Estimates for ideal, clean interfaces

At the ML-estimated r2SCAN+rVV10 level, the monoclinic Ni$_{3}$Sn$_{4}$(001)/tetragonal Ca$_{4}$Sb$_{2}$O(001) interface (remark: this method failed a lab check: work of separation) shows a work per unit area to separate the interface into two free surfaces of 1.01 J/m2. At the ML-estimated r2SCAN+rVV10 level, the orthorhombic RuB$_{2}$(110)/hexagonal YB$_{2}$(10$\bar{1}$1) interface shows a work per unit area to separate the interface into two free surfaces of 3.36 J/m2. At the ML-estimated r2SCAN+rVV10 level, the defect chalcopyrite ZnIn$_{2}$Te$_{4}$(001)/cubic BaZrO$_{3}$(100) interface shows a work per unit area to separate the interface into two free surfaces of 0.88 J/m2. At the ML-estimated r2SCAN+rVV10 level, P21/m ZrTe3(001) on P63/mmc Ta2AlC(0001) shows a work per unit area to separate the interface into two free surfaces of 2.09 J/m2. According to ML-estimated r2SCAN+rVV10, the trigonal Ni$_{2}$In$_{3}$(01$\bar{1}$1)/bcc Li(100) interface has a work per unit area to separate the interface into two free surfaces of 1.82 J/m2. According to ML-estimated r2SCAN+rVV10, the fcc Ni(100)/hexagonal Ru(10$\bar{1}$0) interface has a work per unit area to separate the interface into two free surfaces of 4.62 J/m2. At the ML-estimated r2SCAN+rVV10 level, Pm-3m TbHg(110) on Pnma Co2Si(100) shows a work per unit area to separate the interface into two free surfaces of 3.51 J/m2. At the ML-estimated r2SCAN+rVV10 level, the β-Mo$_{2}$N(001)/tetragonal InGaSb$_{2}$(001) [zincblende (100)] interface (remark: this method failed a lab check: work of separation) shows a work per unit area to separate the interface into two free surfaces of 2.04 J/m2. At the ML-estimated r2SCAN+rVV10 level, the body-centered tetragonal In(110)/B2 VTc(110) interface shows a work per unit area to separate the interface into two free surfaces of 2.91 J/m2. According to ML-estimated r2SCAN+rVV10, the orthorhombic In$_{4}$Se$_{3}$(010)/cubic GaSb(100) interface has a work per unit area to separate the interface into two free surfaces of 0.33 J/m2. At the ML-estimated r2SCAN+rVV10 level, the TiSi$_{2}$(001) [Fddd]/orthorhombic Cu$_{2}$SnTe$_{3}$(101) interface shows a work per unit area to separate the interface into two free surfaces of 1.62 J/m2. At the ML-estimated r2SCAN+rVV10 level, the orthorhombic PbBr$_{2}$(001)/hexagonal WS$_{2}$(0001) interface shows a work per unit area to separate the interface into two free surfaces of 0.24 J/m2. According to ML-estimated r2SCAN+rVV10, the bcc W(110)/rhombohedral CaCO$_{3}$(0001) interface (remark: this method failed a lab check: work of separation) has a work per unit area to separate the interface into two free surfaces of 1.03 J/m2. According to ML-estimated r2SCAN+rVV10, the pyrite-type PdAs$_{2}$(111)/fcc Ni(111) interface has a work per unit area to separate the interface into two free surfaces of 3.16 J/m2. At the ML-estimated r2SCAN+rVV10 level, P-62m TaN(10-11) on P63/mmc Ta2GaC(0001) shows a work per unit area to separate the interface into two free surfaces of 4.47 J/m2. At the ML-estimated r2SCAN+rVV10 level, Pm-3n Nb3Pt(110) on P63mc CdSe(11-20) (remark: this method failed a lab check: work of separation) shows a work per unit area to separate the interface into two free surfaces of 2.22 J/m2. At the ML-estimated r2SCAN+rVV10 level, the RuAl(110)/N-terminated antiperovskite-structured Ti$_{3}$AlN(111) interface (remark: this method has passed no lab check, and failed one on pairs that react) shows a reversible work per unit area to separate the interface into two free surfaces of 3.77 J/m2. According to ML-estimated r2SCAN+rVV10, the cubic AcH$_{2}$(111)/hexagonal SrCuAs(0001) interface (remark: this method failed a lab check: work of separation) has a work per unit area to separate the interface into two free surfaces of 0.53 J/m2. At the ML-estimated r2SCAN+rVV10 level, the Cu3Au-type PaIr$_{3}$(100)/δ-UO$_{3}$(110) interface (remark: this method failed a lab check: work of separation) shows a work per unit area to separate the interface into two free surfaces of 2.71 J/m2. According to ML-estimated r2SCAN+rVV10, the hexagonal Cd(10$\bar{1}$0)/CdSb-type ZnAs(010) interface (remark: this method failed a lab check: work of separation) has a work per unit area to separate the interface into two free surfaces of 1.03 J/m2. According to ML-estimated r2SCAN+rVV10, P63/mmc Co(0001) on F-43m LuNiSb(110) (remark: this method failed a lab check: work of separation) has a work per unit area to separate the interface into two free surfaces of 2.89 J/m2. At the ML-estimated r2SCAN+rVV10 level, the tetragonal VNi$_{3}$(112)/hexagonal NbSi$_{2}$(0001) interface shows a work per unit area to separate the interface into two free surfaces of 5.24 J/m2. At the ML-estimated r2SCAN+rVV10 level, the fluorite-type HgF$_{2}$(111)/cubic Na$_{2}$S(111) interface shows a work per unit area to separate the interface into two free surfaces of 0.78 J/m2. At the ML-estimated r2SCAN+rVV10 level, the trigonal Ta$_{2}$C(01$\bar{1}$1)/hexagonal TaS$_{2}$(0001) interface shows a work per unit area to separate the interface into two free surfaces of 2.22 J/m2. According to ML-estimated r2SCAN+rVV10, the hexagonal MgB$_{2}$(10$\bar{1}$0)/Mn5Si3-type Y$_{5}$Si$_{3}$(10$\bar{1}$0) interface has a work per unit area to separate the interface into two free surfaces of 4.19 J/m2. According to ML-estimated r2SCAN+rVV10, the hexagonal LaZn$_{5}$(0001)/L12 HfIr$_{3}$(110) interface has a work per unit area to separate the interface into two free surfaces of 4.2 J/m2. At the ML-estimated r2SCAN+rVV10 level, the fcc Cu(100)/hexagonal BaAgSb(0001) interface (remark: this method failed a lab check: work of separation) shows a work per unit area to separate the interface into two free surfaces of 0.8 J/m2. At the ML-estimated r2SCAN+rVV10 level, the monoclinic PbTi$_{3}$O$_{7}$(001)/trigonal Ge$_{2}$Sb$_{2}$Te$_{5}$(0001) interface shows a work per unit area to separate the interface into two free surfaces of 0.31 J/m2. According to ML-estimated r2SCAN+rVV10, the tetragonal Nb$_{21}$S$_{8}$(100)/cubic NaF(100) interface (remark: this method failed a lab check: work of separation) has a work per unit area to separate the interface into two free surfaces of 0.67 J/m2. At the ML-estimated r2SCAN+rVV10 level, Fm-3m SrTe(100) on P42/mmc PtS(001) shows a work per unit area to separate the interface into two free surfaces of 0.42 J/m2. According to ML-estimated r2SCAN+rVV10, Pnma SrCaSn(100) on P63mc BeO(0001)B has a work per unit area to separate the interface into two free surfaces of 1.45 J/m2. According to ML-estimated r2SCAN+rVV10, the Sr(001)/O-terminated delafossite-structured PdCoO$_{2}$(0001) interface (remark: this method has passed no lab check, and failed one on pairs that react) has a reversible work per unit area to separate the interface into two free surfaces of 4.45 J/m2.